- Li2Lu2HgF10 (P2/m), (001) surface, from the bulk band edges: ML-r2SCAN ionization potential 8.00 eV
- GaLiRb2P2 (Ibam, No. 72): ML-HSE06 ε_inf 5.80
- indium(II) oxide (R-3m, No. 166), missing O atom: ML-HSE06 (remark: further charges may be stable) ε(0/−) − E_v 1.66 eV
- amorphous Hf67Mo33 oxide: ML-r2SCAN (remark: a learned potential made the glass) static relative permittivity 16.8